rubidium scandium sulfide RbScS2 in R-3m
functional: ML-r2SCAN+rVV10
remark: without LO-TO splitting
highest zone-center phonon frequency: 334 cm-1

LuFAt2 in I-4
functional: ML-r2SCAN+rVV10
hole mass: 0.91 m_e

LaPt2/InGaP2 (001) Schottky contact
functional: ML-r2SCAN meta-GGA
interface energy: -0.05 J/m²

scandium ruthenium boride ScRuB in Imma, (1 1 0) slab
functional: ML-r2SCAN meta-GGA
work function: 3.79 eV

amorphous GaGeSiTe (atomic ratio Ga:Ge:Si:Te = 26:25:15:34)
functional: ML-r2SCAN meta-GGA
remark: a learned potential made the glass
static dielectric constant: 18.5

tetragonal Zr3GeO8 (101) on a cubic SrTiO3 (110) substrate
functional: ML-r2SCAN+rVV10 with HSE06 band edges
valence offset (film less substrate): -0.43 eV

MgSiAs2 in I4_1md
functional: ML-r2SCAN+rVV10
hole mass: 0.41 m_e

manganese aluminum antimonide MnAl3Sb in P1
functional: ML-r2SCAN meta-GGA
estimated band gap: 0.00 eV

BaPtZnGa intermetallic in R3m
functional: ML-r2SCAN meta-GGA
shear modulus: 22.5 GPa

NaGeO(OH)3 in R-3
functional: ML-r2SCAN+rVV10
mean electron effective mass: 0.46 m_e

RuAl (110)/Al2SiO5 (001) (andalusite type) interface
functional: ML-r2SCAN+rVV10
remark: this method failed a lab check
work of separation: 1.04 J/m²

NiPt4Si12 in Im-3, Si migration by the interstitial mechanism, path: the easiest
functional: ML-r2SCAN on a learned potential's paths
migration barrier: 0.64 eV